Estimates, from a fitted model

# ML-estimated melting temperature [K]; ML-estimated bulk modulus B [GPa]; ML-estimated polycrystalline shear modulus [GPa]
Ta$_6$Be$_7$, 2218, 190, 123
ZrBr$_4$, 593, 10.6, 6.2
CsSrI3, 899, 12.9, 6.2
HoMnCrTe4, 1320, 42.0, 23.1
Ba$_4$Ce$_3$Si$_5$, 1497, 38.3, 23.1
CuSnP$_2$S$_6$, 859, 28.2, 15.2
Y$_{12}$LuPb$_4$Au$_3$, 1564, 64, 29.6
Hf$_5$In$_3$, 1891, 105, 51
Cr2Mo, 2273, 210, 112
BeFe, 1819, 163, 107
InSeBr, 910, 19.9, 10.3
CuIn$_2$S$_3$Pd, 1132, 70, 24.3
ordered Rb$_{0.5}$Na$_{1.5}$Se, 1156, 22.9, 12.8
Co2SiSm, 1613, 120, 59
K$_3$RhBr$_6$, 784, 15.2, 7.1
rhombohedral Fe$_3$Rh$_4$Cu [R$\bar{3}$m], 1581, 193, 78
Hf11Ge10, 2142, 141, 70
Cs$_5$CdS$_2$Cl$_{12}$Br$_3$, 728, 13.2, 6.7
ZnSiSe3, 1073, 38.8, 18.9
CaBi3, 810, 43.8, 12.4
Hf$_3$Ag$_2$I$_{14}$, 821, 12.7, 7.6
V$_3$BCl$_{18}$, 333, 9.3, 5.3
Al7V, 1240, 97, 57
K$_2$SeI$_6$, 658, 14.0, 5.7
tetragonal Nd$_{26}$Rh$_8$Ga$_9$ [P4/mbm], 1076, 54, 19.5
orthorhombic PCl$_2$ [Pnnm], 328, 9.1, 6.3
La$_2$GaPd$_2$, 1297, 69, 23.0
Y$_6$Cu$_2$Ga, 1145, 53, 22.9
Ag2CaF4 [I4/mmm], 949, 66, 18.6
CuInAs2S6 [P-31c, no. 163], 790, 33.2, 16.4
CaS2O7, 793, 25.3, 13.8
Er$_5$Si$_3$, 2146, 79, 56